Formula & Space group & Functional & Estimated bandgap [eV] \\
\hline
tetragonal Li$_2$HgGeSe$_4$ & P$\bar{4}$2m, #111 & ML-HSE & 1.8 \\
triclinic Ti$_2$Ru$_4$S$_3$O$_{21}$ & P$\bar{1}$, #2 & ML-HSE & 1.3 \\
Li2PbSiTe4 & I-42m & ML-HSE & 1.3 \\
ZnPdTe2O6 & #65 & ML-HSE & 2.5 \\